A fitted model's guesses for known or invented materials.

ML-HSE run on amorphous Si89Al11 oxynitride with 26% N (remark: a learned potential made the glass) finished: predicted band gap including tail states = 4.94 eV
ML-r2SCANh run on Cs3IO5 (P4/nmm) (remark: without LO-TO splitting) finished: highest phonon wavenumber at q = 0 (without LO–TO splitting) = 795 1/cm
ML-r²SCAN run on Y6B (Pmma), B/Y site exchange, charge: 0 finished: formation energy of a close antisite pair = 3.97 eV
ML-HSE run on BeSbO3Br (Pnma), (100) surface plane, from the bulk band edges finished: ionisation energy = 8.65 eV
an ML model of the study of a defect (r2SCAN, against HSE06's band edges) run on TbTiVN4 (P4122), substitutional indium impurity at the titanium site (In_Ti) (remark: further charges may be stable) finished: mid-gap defect formation energy in the most favourable chemical-potential limit = 1.66 eV
ML-r²SCAN run on Mo2N (Pnnm) finished: shear modulus G = 132 GPa
ML-HSE run on BaSnO2Cl (P21/m) finished: high-frequency dielectric constant ε_∞ = 3.64
ML-r²SCAN run on Cs3Li6Sc2As3Cl24 (P-1), (100) surface finished: surface energy γ = 0.11 J m⁻²
ML-HSE run on AcPtP (P213) finished: predicted band-gap energy = 0.00 eV
ML-r²SCAN run on Ba2ZnO2Cl2 (Cmce) finished: shear modulus G = 24.5 GPa
ML-r2SCAN+rVV10 run on Sb2SiSe5 (P21/c) finished: predicted band-gap energy = 1.51 eV
ML-r2SCAN+rVV10 run on Li10Be5Br12Cl8 (Pmmn), (010) surface finished: surface energy γ = 0.24 J m⁻²
ML-r²SCAN run on amorphous Mo85Al15 (remark: a learned potential made the glass) finished: density (d) = 8.96 g/cm³
ML-r²SCAN run on Nb20Cu9Ge3B2 (P3) finished: ħω_p = 1.91 eV
ML-r2SCAN+rVV10 with HSE06 band edges run on cubic vanadium(111)/rhombohedral magnesium cyanamide (11-20) (remark: this method failed a lab check) finished: Schottky barrier height for electrons = 1.73 eV
ML-r2SCAN with HSE06's shift run on amorphous Ta80Sc20 oxide (remark: a learned potential made the glass; this method failed a lab check) finished: predicted optical band gap (Tauc) = 4.73 eV
ML-r2SCAN+rVV10 run on BaLaAgSeTe2 (Cmcm) finished: electron effective mass m* = 0.66 mₑ
ML-r2SCAN with hybrid band edges run on amorphous Y0.6Nb0.4O1.9/gallium antimonide (remark: a learned potential made the glass; this method failed a lab check) finished: electron injection barrier = 1.48 eV
ML-RPBE run on strontium zincate (SrZnO2) (P3121), (01-12) surface plane finished: RPBE adsorption energy of O = 1.72 eV
ML-r²SCAN run on film of crystalline W3Ti on amorphous silica (remark: a learned potential made the glass) finished: unrelaxed interfacial separation energy per unit area = 2.36 J m⁻²
ML-HSE run on a-(SiO2)0.821(MgO)0.154(Y2O3)0.026 (remark: a learned potential made the glass) finished: predicted band gap including tail states = 5.77 eV
ML-r²SCAN run on a-(Ta2O5)0.399(SiO2)0.601 (remark: a learned potential made the glass) finished: low-frequency dielectric constant = 10.0
ML-r2SCAN+rVV10 run on Pd(001) on Li2CO3(001) (zabuyelite structure) (remark: this method failed a lab check) finished: interfacial cleavage energy = 0.54 J m⁻²
ML-r2SCAN with HSE06 band edges run on Sr2GaNbO6 (I4/m), substitutional carbon impurity at the oxygen site (C_O), optimal growth conditions for forming the defect (remark: further charges may be stable) finished: E_form (E_F at midgap) = 3.74 eV
ML-r2SCAN and r2SCAN+rVV10 run on ordered TlGeI2.625Cl0.375 (P213) finished: static dielectric constant ε_0 = 28.3
ML-r²SCAN run on LuMnY2 (Cmmm), (110) surface plane finished: work function = 3.11 eV
ML-r²SCAN run on Ra2LaAgS4 (P2/m) finished: predicted band-gap energy = 1.59 eV
ML-r2SCAN+rVV10 with HSE06 band edges run on tetragonal bismuth oxychloride (001)/tetragonal OsAl2(001) heterojunction finished: band offset VBM(BiOCl) − VBM(OsAl2) = -3.36 eV
ML-r2SCAN+rVV10 run on ordered SnTeS3 (P21/c), (10-2) surface plane finished: surface energy γ = 0.22 J m⁻²
ML-r2SCAN with HSE06's shift run on amorphous Si72Bi18Al10 oxynitride with 20% N (remark: a learned potential made the glass; this method failed a lab check) finished: predicted optical band gap (Tauc) = 4.19 eV
ML-r2SCAN with HSE06's shift run on amorphous Ni63Hf22La15 oxide (remark: a learned potential made the glass; this method failed a lab check) finished: predicted optical band gap (Tauc) = 4.35 eV
ML-r2SCAN+rVV10 run on tetragonal barium tungstate (001)/cubic barium fluoride (111) stack (remark: this method failed a lab check) finished: work of separation (WoS) = 0.69 J m⁻²